formula, space group, functional, predicted band gap [eV]
Cs3K3HgF8, R-3m, ML-HSE06, 5.10
HfV4Zn2WO13, "P21/c, no. 14", ML-DD-RSH-CAM with spin-orbit coupling, 2.98
ordered Ga0.875Al0.125N, "Cm, no. 8", ML-GW (G0W0@r2SCAN), 3.81
Cs3LiCu2MgTe4, "C2/m, no. 12", ML-HSE06, 2.24
Ba3SrIn2O9, "P-3m1, no. 164", ML-HSE06, 0.00
InGeLa, "R-3m, no. 166", ML-HSE06 with spin-orbit coupling, 0.00
Cd4SbPBr2, "Pc, no. 7", ML-HSE06, 1.56
Ca3ZnGe5O14, "P321, no. 150", ML-HSE06, 4.84
Re2S3F3, "P2, no. 3", ML-HSE06, 1.84
La2Si3O9, "P63/m, no. 176", ML-DD-r2SCANH, 8.27
PdCu3Sb2, "P4mm, no. 99", ML-HSE06, 0.00
Tl3HSe2O8, "C2/m, no. 12", ML-HSE06, 4.65
CaNi2O4, "P-1, no. 2", ML-HSE06, 2.07
CuGeAlSe4, "I-4, no. 82", ML-HSE06, 2.04
In7FeO4F16, "P21/c, no. 14", ML-HSE06, 3.84
LiP2AsSe2, "P63/mmc, no. 194", ML-HSE06, 0.51
C12H10CuN4O4, "P21/c, no. 14", ML-HSE06, 3.72
Sc4Ta3Ti6AsC7, C2/c, ML-HSE06, 0.00
Ag8CrV7F48, "C2/m, no. 12", ML-HSE06, 0.06
BeSO4, "F-43m, no. 216", ML-DD-r2SCANH with spin-orbit coupling, 11.09
Mg4Sc2InFeO10, "P-1, no. 2", ML-HSE06, 3.82
Tl2CoY3O12, "C2/m, no. 12", ML-HSE06, 1.73
Mg25Te3Se20S2, "I-4m2, no. 119", ML-HSE06, 2.83
ordered Ba0.5Ca0.5O, "R-3m, no. 166", ML-HSE06, 3.73
Li2Mg12ScGaO16, "R-3m, no. 166", ML-DD-r2SCANH, 8.29
Ag2BeF6, P2/c, ML-HSE06, 2.53
Sr2CaSi2MoO10, P-1, ML-HSE06, 3.95
AuSc4Te3, "P2/c, no. 13", ML-HSE06, 0.00
CuBi2FeO6, "R3, no. 146", ML-HSE06, 1.25
CsPb(CO3)F, "P-6m2, no. 187", ML-HSE06, 4.55
Na2HgGeS4, I-42m, ML-GW (G0W0@HSE06), 3.15
Pd2Zn2B, "Cmcm, no. 63", ML-HSE06, 0.00